# A fitted model's guesses for materials that may not exist

When Pt3Fe deposited on HfO2 is calculated with ML-DFT (r2SCAN) (remark: a learned potential made the glass), the rigid work of separation is 1.7 J/m^2.
We ran ML-r2SCAN and r2SCAN+rVV10 on half-Heusler LaPdBi and found that its high-frequency dielectric constant is 19.
We ran ML-r2SCAN+D4 on Y4Hf4Ge3AsSe6 (space group R-3m, no. 166) and found that its modulus of elasticity in shear is 45 GPa.
When the Cu(GaF4)2 (11-1) surface (space group C2/m, no. 12) (from the bulk band edges) is calculated with ML-DFT (r2SCAN), the IP is 8.9 eV.
We ran ML-hybrid DFT (HSE06) on RbSO3F (space group Pnma, no. 62) and found that its estimated E_gap is 7.5 eV.
We ran ML-DFT (r2SCAN) on Zn4Sn4Sb3AsP4 (space group Pnma, no. 62) (at 300 K) and found that its κL (isotopically pure) is 9 W m⁻¹ K⁻¹.
When bilayer FeBr3 is calculated with ML-r2SCAN+rVV10 (remark: this method failed a lab check), the work of separation is 0.20 J/m^2.
When the Hf3Rh5/InAlAs2(001) interface is calculated with ML-r2SCAN with HSE06 band edges (remark: this method failed a lab check), the n-type Schottky barrier height is 0.6 eV.
We ran ML-HSE06 with spin-orbit coupling where it matters, averaged at 300 K, over all directions on NaAl7P10 (space group P61) and found that its average hole effective mass (HSE06) is 1.2 m_0.
We ran ML-DFT (r2SCAN) on Ga6Ti7 (space group R-3m, no. 166) and found that its heat of formation is -0.4 eV/atom.
We ran ML-DFT (r2SCAN) on glassy (Al2O3)0.299(ZrO2)0.54(Bi2O3)0.161 (remark: a learned potential made the glass) and found that its static dielectric constant is 18.
When SmNb2N4 (space group P-1, no. 2) is calculated with ML-DFT (r2SCAN), the bulk modulus B0 is 194 GPa.
We ran ML-r2SCAN+rVV10 on glassy (BaO)0.57(MgO)0.43 (remark: a learned potential made the glass) and found that its E_form is -2.8 eV/atom.
When Ca15Sc2Mn3GeSe23 (space group C2/m, no. 12) is calculated with ML-DFT (r2SCAN), the r2SCAN-BTE orientationally averaged lattice thermal conductivity at 300 K in the isotopically pure limit is 2.0 W m⁻¹ K⁻¹.
When glassy Ge36Sb18Te46 is calculated with an ML model of a learned potential, the mass per unit volume is 5.6 g/cc.
When the point defect Lu_{Zr} in Zr3O3N2 (space group Cmcm, no. 63) is calculated with an ML model of the study of a defect (r2SCAN, against HSE06's band edges) (remark: further charges may be stable), the defect formation energy for a midgap Fermi level, minimized over the allowed atomic chemical potentials is 1.3 eV.
When glassy As36Sb12Te52 is calculated with an ML model of a learned potential, the mass per unit volume is 5.6 g/cc.
When a stack with a mixed oxide of cerium (75%) and phosphorus (25%) between amorphous SiO2 and amorphous HfO2 is calculated with ML-DFT (r2SCAN) (remark: a learned potential made the glass; this method failed a lab check; the HfO2 is largely crystalline), the ΔVth is -0.56 V.
When Y7Zr8Nb8BO48 (space group C2) is calculated with ML-DFT (r2SCAN), the mh is 6 m_0.
We ran ML-DFT (r2SCAN) on TiSnAs2 (space group P-6m2, no. 187) and found that its ωp is 3.4 eV.
We ran ML-DFT (r2SCAN) on Ba13GeO14 (space group P21/m, no. 11) (remark: without LO-TO splitting) and found that its top zone-centre optical mode is 492 cm-1.
When Li2InAlSe4 (space group I-4, no. 82) is calculated with ML-r2SCAN+rVV10, the modulus of elasticity in shear is 17 GPa.
We ran an ML model of a learned potential on amorphous Ti54Si46 oxide and found that its mass per unit volume is 3.0 g/cc.
We ran an ML model of a dielectric-dependent hybrid + spin-orbit coupling on β-Al0.25Ga1.75O3/β-Al0.25In0.5Ga1.25O3 on β-Al0.5In0.25Ga1.25O3(010) (remark: this method failed a lab check) and found that its conduction band offset (β-Al0.25In0.5Ga1.25O3 relative to β-Al0.25Ga1.75O3) is -0.5 eV.
When ScPt on CdSe(10-10) is calculated with ML-DFT (r2SCAN), the specific interface energy γi is -0.3 J/m^2.
We ran ML-r2SCAN+rVV10 on TiO2-terminated SrTiO3(001) (cubic perovskite structure) with a Ru(0001) overlayer (remark: this method failed a lab check) and found that its work of separation is 1.8 J/m^2.
When the Co2NiPt (111) surface (space group Pmma, no. 51) is calculated with an ML model of the study of adsorption in HSE06 (starting from r2SCAN's structures), the energy of adsorption of CO from the Heyd–Scuseria–Ernzerhof (HSE06) functional is -1.7 eV.
When the Ga2PAs (100) surface (space group P212121, no. 19) is calculated with ML-r2SCAN+rVV10, the IP is 5.3 eV.
We ran ML-hybrid DFT (HSE06) on CuGaSP (space group R3m, no. 160) and found that its estimated E_gap is 0.0 eV.
We ran ML-DFT (r2SCAN) on W3Mn on amorphous Al2O3 (remark: a learned potential made the glass; this method failed a lab check) and found that its effective work function is 4.1 eV.
When Ta2In2Te2C3O20 (space group I213) is calculated with ML-DFT (r2SCAN) (remark: without LO-TO splitting), the top zone-centre optical mode is 1457 cm-1.
We ran ML-hybrid DFT (HSE06) on Ca2NpO5 (space group C2/c, no. 15) and found that its estimated E_gap is 4.1 eV.